Learned estimates of DFT results for possibly hypothetical materials:

[ML-r²SCAN] CaCd/ZrO2 gate stack (remark: a learned potential made the glass; this method failed a lab check): effective work function = 3.55 eV
[ML-r²SCAN] Ni3Mo/Al2O3 gate stack, with 4.5 O/nm² at the interface (remark: a learned potential made the glass; this method failed a lab check): effective work function = 5.14 eV
[ML-r²SCAN] Pt3Cu on amorphous SiO2 (remark: a learned potential made the glass; this method failed a lab check): effective work function = 4.94 eV
[ML-r²SCAN] Cd3W on amorphous ZrO2 (remark: a learned potential made the glass; this method failed a lab check): effective work function = 3.90 eV
[ML-r²SCAN] Ru3Pt on amorphous ZrO2 with 7 O/nm² between them (remark: a learned potential made the glass; this method failed a lab check): effective work function = 5.71 eV
[ML-r²SCAN] largely disordered RuY on amorphous ZrO2 (remark: a learned potential made the glass; this method failed a lab check): effective work function = 3.49 eV
[ML-r²SCAN] crystalline Zn on amorphous HfO2 with 2 O/nm² between them (remark: a learned potential made the glass; this method failed a lab check): effective work function = 4.36 eV
[ML-r²SCAN] Lu3Pt/HfO2 gate stack (remark: a learned potential made the glass; this method failed a lab check): effective work function = 3.28 eV